Predictions of a model fitted to DFT for real and hypothetical materials (not calculations):

ML-r2SCAN meta-GGA predicts that Au2Sr8As in C2/m has an elastic constant (C11) of 30 GPa.
ML-r2SCAN meta-GGA gives HfTi3CO3 in Pm-3m a predicted band gap with spin-orbit coupling of 0.01 eV.
ML-r2SCAN+U shifted to the HSE06 gap predicts that LiLu2AgO4 in F-43m has a Abbe number of 28.7.
ML-r2SCAN meta-GGA gives Y2Mg3PtGe4 in P-4m2 a reflectance (550 nm) of 52.6 %.
ML-r2SCAN+U predicts that NiZnFrF6 in Imma has a predicted least direct gap slope with log volume of 0.25 eV.
ML-r2SCAN meta-GGA predicts that Nb4CuCe8Li3O24 in P-1 has a volume of 13.0 Å³ per atom.
ML-r2SCAN+rVV10 gives C12H19N3O5 in C2 a distance to the next conduction band of 0.06 eV.
ML-HSE06 with spin–orbit coupling gives the In0.25Al0.1875Ga0.5625As–HgxZn1−xS (x = 0.125) heterointerface, (001) orientation, at the in-plane lattice constant of GaAs a predicted second layer's gap of 2.41 eV.
ML-r2SCAN meta-GGA predicts that Cu2Ni2V in C2/m has a spin polarisation at Fermi level of 6 %.
ML-r2SCAN+rVV10 gives SbBr3F2 in Fm-3m a predicted least direct gap with spin-orbit coupling of 1.27 eV.
ML-r2SCAN meta-GGA predicts that Au(N3)2 in C2 has a vibrational free energy (298 K) of 64 meV/atom.
ML-DFT (PBEsol) predicts that Ti6Cu2Si2PdRu2 in P-3m1 has a density of 7.07 g/cm³.